Estimates, from a fitted model

Input parameters for Al2InSiAg5As6: ML-estimated energy gap = 0.62 eV